Estimates for ideal, clean interfaces

At the surrogate r2SCAN+rVV10 level, P6/mmm YSi2(10-11) on P63/mmc Ti2AlN(0001) shows a work of separation of 3.6 J/m².
According to surrogate r2SCAN+rVV10, Cmcm LaRh (010) on top of Cmce KO (010) (remark: this method failed a lab check: work of separation) has a work of separation of 0.8 J/m².
At the surrogate r2SCAN+rVV10 level, P-31m Ta2N(10-10) on P6/mmm HfB2(0001) shows a work of separation of 4.7 J/m².
According to surrogate r2SCAN+rVV10, P4/mmm CoPt (001) on top of P6_3/mmc PtSb (10-10) has a work of separation of 2.7 J/m².
At the surrogate r2SCAN+rVV10 level, C2/m TaSb2 (001) on top of Fm-3m HfO2 (111) (remark: this method failed a lab check: work of separation) shows a work of separation of 1.6 J/m².
According to surrogate r2SCAN+rVV10, I-4 Ni3P (110) on top of P4/nmm LaCuOSe (100) (remark: this method failed a lab check: work of separation) has a work of separation of 1.2 J/m².
At the surrogate r2SCAN+rVV10 level, Fm-3m CoSi2(111) on Pbcm TlF(100) (remark: this method failed a lab check: work of separation) shows a work of separation of 0.5 J/m².
At the surrogate r2SCAN+rVV10 level, I4_1/amd YPO4 (110) on top of Pmn2_1 Cu3AsS4 (110) shows a work of separation of 0.5 J/m².